At the ML-r2SCAN+rVV10 level, rutile-type RuO₂(100) on top of orthorhombic Sr₃Sn₂O₇(100) (remark: this method failed a lab check) shows a separation work of 0.7 J m-2.